Learned estimates of DFT results for real and hypothetical materials (not first-principles results):

- hafnium disulphide [#194], N_S center: ML-r2SCAN+rVV10 with HSE06 band edges (remark: further charges may be stable) ε(0/-) − Ev 0.08 eV
- VMnSbO6 [#14]: ML-r2SCAN+U incompressibility 144 GPa
- molybdenum(IV) telluride [#187], Tc_Mo center: ML-r2SCAN+rVV10 with HSE06 band edges (remark: further charges may be stable) ε(+/0) − Ev 0.79 eV
- Ga0.8125In0.1875As/Ga0.125Al0.875As heterojunction on GaP(001): ML-HSE06 + spin-orbit coupling (remark: this method failed a lab check) CBO (Al0.875Ga0.125As relative to In0.1875Ga0.8125As) -0.13 eV
- copper(II) uranate [#2], neutral V_O center, O-rich: ML-r2SCAN+U energy of formation 2.62 eV
- Sc6Te2Se [C2/m]: ML-r²SCAN bulk resistivity at room temperature 80 micro-ohm cm
- Pt3Cs2S4 [#69]: ML-r2SCAN+rVV10 (remark: without LO-TO splitting) ω_max(Γ) 365 cm-1
- W(Cl) alloy at 450 K: ML-r²SCAN segregation free energy at grain boundaries (ΔF_seg) -2.81 eV